Estimates for ideal, clean interfaces

P6_3/mmc Cr2AlC (0001) grown on Cmcm ScGe (001)
functional: ML-predicted r²SCAN+rVV10
work per unit area to separate the interface into two free surfaces: 3.4 J m-2

Fm-3m Yb(100) on Cmcm TaB(010)
functional: ML-predicted r²SCAN+rVV10
work per unit area to separate the interface into two free surfaces: 2.8 J m-2

I4/mcm CuAl2 (110) grown on F-43m GaSb (111)A
functional: ML-predicted r²SCAN+rVV10
remark: this method failed a lab check: work of separation
work per unit area to separate the interface into two free surfaces: 1.6 J m-2